# Approximate values from a learned model for known or invented materials (not simulated directly)

[ML-r2SCAN+rVV10] RbHgSbSe₃ (010) surface (Cmc2₁): valence band maximum below the vacuum level = 3.93 eV
[ML-r2SCAN+U] Sr7Mo7O30 (R-3), (12-32) surface: valence band maximum below the vacuum level = 6.67 eV
[ML-r2SCAN] SnGeO4 (P21/c), (011) surface: valence band maximum below the vacuum level = 8.07 eV
[ML-r2SCAN] La2(SiN2)3 (R-3c), (0001) surface: valence band maximum below the vacuum level = 3.49 eV
[ML-r2SCAN+D4] KAsS₂ (010) surface (Cmmm): valence band maximum below the vacuum level = 4.42 eV
[ML-r2SCAN] MgMnO3 (Cmcm), (130) surface: valence band maximum below the vacuum level = 5.17 eV
[ML-r2SCAN] Si3N4 (Pnma), (201) surface: valence band maximum below the vacuum level = 5.87 eV
[ML-r2SCAN+rVV10] copper indium selenide (100) surface (P1̄): valence band maximum below the vacuum level = 5.12 eV